We used a machine-learned model to estimate what the named method would give for every value below; these are not calculations or measurements. Some random noise has been added.

For a vacancy with one Ga on neighbouring lattice sites in Ge after capturing Fe at an interstitial site (remark: all defects neutral), the interstitial-to-cluster binding energy at the estimated HSE06 level of theory is 3.2 eV.
The estimated HSE06 binding energy (separated minus paired, all defects neutral) for Zn at an interstitial site and a vacant O site side by side in La2O3 (P-3m1) is 2.24 eV.
Estimated r2SCAN dopant segregation energy for Sn on the Ge sublattice at the buried interface of TiSi-covered Ge(111) (remark: an idealized interface): about 0.0 eV.
Density functional theory with estimated HSE06 puts the neutral-state binding energy for Re on the Sc sublattice adjacent to one H atom in place of a host O atom in bixbyite Sc2O3 at 0.0 eV.
Next is the 1NN complex of Sn substituting for Si with Pd at an interstitial site in SiGe, where estimated HSE06 puts the binding energy (energy released when two neutral defects form a neutral pair) at -0.1 eV.
Property: relaxed work of separation (cost per unit area of detaching the film, with the impurity on the more favourable face); system: the Cu(111)/molybdenum disilicide-type WSi2(001) junction incorporating O impurities at 9.7e14 cm⁻² (remark: not checked against measurements); estimated r2SCAN value: 0.8 J/m².
When a single Cr interstitial at the Si(001) face beneath a layer of AuCu3 (relaxed from COD 9013496) (remark: an idealized interface) is treated with estimated r2SCAN, the segregation energy (minimum dopant energy over interface sites minus its energy within the semiconductor) is -1.3 eV.
For the vacancy-centred Bi3GeV cluster in silicon, estimated HSE06 gives the overall cluster binding energy (all species neutral, positive when more stable than the fully separated parts) as about 5.83 eV.
Estimated r2SCAN predicts the segregation energy (energy change on moving the dopant from inside the semiconductor to its most stable interface site) for substitutional As on the Si site at the buried interface of HfN-covered SiGe(110) (remark: an idealized interface) to be -1.6 eV.
[estimated HSE06] The pair stabilization energy (energy saved by combining two neutral defects into a neutral complex) for SiGe (F-43m) with one Ta atom in an interstitial position sitting right next to Li on the Ge sublattice is about 2.6 eV.
